Q: What does ML-r2SCAN+rVV10 with HSE06 band edges give for GaF$_{3}$(01-12) on top of Ge$_{2}$ON$_{2}$(110)?
A: The conduction band lineup (GaF$_{3}$ measured from Ge$_{2}$ON$_{2}$) is 0.15 eV.

Task: estimate the ML-r2SCAN + spin-orbit coupling result for Ca$_{5}$GeSb$_{2}$ (No. 62).
Answer: SOC-induced conduction-band spin splitting 0.0 meV

Q: What does ML-r2SCAN+rVV10 give for Cd8Te7S (F-43m) (at 300 K)?
A: The lattice thermal conductivity (k$_{L}$) is 3.39 W/(m K).

Q: What does ML-DFT (r2SCAN) give for Ir$_{2}$Cu$_{2}$InMg$_{12}$ (No. 131)?
A: The negative of the ratio of the real to the imaginary part of the permittivity at 633 nm is 0.81.